Neural-network predictions:

At the ML-r2SCAN+rVV10 with HSE06 band edges level, Pm-3m TiRu(110) on Fm-3m YN(100) (remark: this method failed a lab check) shows a Schottky barrier to the conduction band of -0.2 eV. According to ML-r2SCAN+rVV10 with HSE06 band edges, Bi2Te3(0001) [R-3m] contacted by NbO(110) [Pm-3m] (remark: this method failed a lab check) has a Schottky barrier to the conduction band of -0.9 eV.